Rough figures, taken from calculations and perturbed at random

We ran approximate HSE06 on the Sr_Hf-Ti_Hf pair in monoclinic HfO2 (remark: the host may rearrange around Sr_Hf–Ti_Hf(0)) and found that its ε(0/-2) − E_V is 1.42 eV.